Calculated results with some random noise added

approximate r2SCAN gives Au interstitial with charge -1 in ZrSiO4 (zircon-type) an energy barrier for diffusion (excluding formation) (along [0 0 1]) of 0.32 eV.